Estimates, from a fitted model

Each compound, then its ML-estimated shear modulus [GPa]
Si0.9Al0.1O1.972H0.016: 47.1
Cs2BiPMoO8 (Ibca): 16.5
Zn0.74Fe0.18Mg0.0792Ni0.0008Al2O4: 103
ZrTaCo: 48.8
As2CoGe (I-42d): 53
Hf3AlC: 96
Ba3In2Si3O12: 57
Nb2S5: 29.2
NbIn2: 55
MnCoO2: 57
Mg3Al2: 22.9
SnMo7: 99
LiCaF3: 44.1
Al6P: 40.0
Mn2TaAsO8 (P42/mnm): 67
CrTaS4: 32.3
Mg2Si0.44Mn0.0275Sn0.5225Bi0.01: 38.8
ZnP2H8O10: 18.0
CsAuBr4: 4.68
Nb0.9Ti0.1C0.964: 206
Cu2GeTe5HgNi: 20.2
Ba3Pt3.9Pd0.1Ge4: 28.6
TaReMo2O8: 104
SrNd2Ir2O7: 62